Properties predicted by machine learning for known or invented materials:

With ML-r2SCAN+rVV10, we obtain for rhombohedral germanium selenide (R3m) a direction-averaged coefficient of linear thermal expansion (CLTE) at 300 K of 12.3 10⁻⁶/K.